HfZrC3O9 (Cm, No. 8) by ML-HSE06, on the structure from r2SCAN+rVV10 -> high-frequency dielectric constant (HSE06) 3.22
GaP/Al0.5Ga0.5As0.375Sb0.625 on GaSb(110) by ML-HSE06+SOC (remark: this method failed a lab check) -> conduction-band offset (Al0.5Ga0.5As0.375Sb0.625 minus GaP) 0.84 eV
AuPb2 on SiGe(110) by ML-r2SCAN with HSE06 band edges (remark: this method failed a lab check) -> n-type barrier height 0.84 eV
amorphous Sn64Ge19Mg17 oxide by ML-r2SCAN+rVV10 (remark: a learned potential made the glass) -> density ρ 5.79 g/cm3
amorphous Ge28Sb13Se59 by ML-r2SCAN+rVV10 (remark: a learned potential made the glass) -> formation energy relative to the pure elements -0.18 eV/atom
Pm-3m BaMoO3(100) on R-3m MgCN2(01-12) by ML-r2SCAN+rVV10 with HSE06 band edges (remark: this method failed a lab check) -> n-type barrier height 2.10 eV
amorphous Si47Se43Te10 by ML-r2SCAN+rVV10 (remark: a learned potential made the glass) -> formation energy relative to the pure elements -0.20 eV/atom
largely disordered Ti3Sc/amorphous HfO2 stack by ML-r2SCAN meta-GGA (remark: a learned potential made the glass) -> work of separation W_sep without relaxation 4.57 J/m²
BaCu2Ge(10-17) slab (R-3m, No. 166) by ML-r2SCAN+rVV10 -> E_vac − EF 2.87 eV
Cu3Al2Si4 (Cmcm, No. 63) by ML-r2SCAN meta-GGA -> elastic shear modulus 58 GPa
BaxPb1−xTiO3 (x = 0.5)–NaSbO3 heterointerface (substrate: LaScO3(001)) by an ML model of a dielectric-dependent hybrid+SOC (remark: this method failed a lab check) -> valence-band offset (Ba0.5Pb0.5TiO3 minus NaSbO3) 1.27 eV
Li2MgSiTeS3 (Cm, No. 8), V_{S} center by ML-DD-RSH-CAM (remark: further charges may be stable) -> (0/-) CTL above the VBM 3.30 eV
Mg2O(CN2) (P6_3/mmc, No. 194) by ML-r2SCANh -> static dielectric constant 7.6
Pd, dilute Ti impurity by ML-r2SCAN meta-GGA -> impurity solution energy relative to its pure element -3.23 eV
Si1−xGex (x = 0.75)–Si1−xGex (x = 0.65625) heterointerface (substrate: Si0.875Sn0.125(001)) by ML-HSE06+SOC (remark: this method failed a lab check) -> valence-band offset (Si0.25Ge0.75 minus Si0.34375Ge0.65625) 0.10 eV
cubic CaS(100)/SiSn(100) (Fm-3m) heterostructure by ML-r2SCAN+rVV10 with HSE06 band edges -> valence-band offset (CaS minus SiSn) -2.10 eV
Re3Pd on amorphous HfO2 with 2 O/nm² between them by ML-r2SCAN meta-GGA (remark: a learned potential made the glass) -> work of separation W_sep without relaxation 2.33 J/m²
CuZnAsO4(20-1) slab (Cm, No. 8) by ML-r2SCAN meta-GGA -> E_vac − EF 5.30 eV
In0.0625Al0.625Ga0.3125P/AlAs0.25P0.75 on GaP(001) by ML-HSE06+SOC (remark: this method failed a lab check) -> conduction-band offset (AlAs0.25P0.75 minus In0.0625Al0.625Ga0.3125P) -0.21 eV
GaTeRhWO2 (P4/nmm, No. 129) by ML-r2SCAN+rVV10 -> bulk elastic modulus 98 GPa
PdTi15S32 (R3m), Mn on Pd's site, in the growth that favours it most by ML-r2SCAN+rVV10 with HSE06 band edges (remark: further charges may be stable) -> formation energy with the Fermi level at midgap -0.24 eV
CaP3O9 (P2_1, No. 4) by ML-HSE06 hybrid DFT -> predicted E_gap 0.63 eV
CsRbBeF4 (P2_1/m, No. 11), O_{F} center by ML-r2SCAN with HSE06 band edges (remark: further charges may be stable) -> (0/-) CTL above the VBM 4.70 eV
SrGe(SbO4)2 (C2/m) by ML-r2SCAN meta-GGA -> predicted E_gap 2.72 eV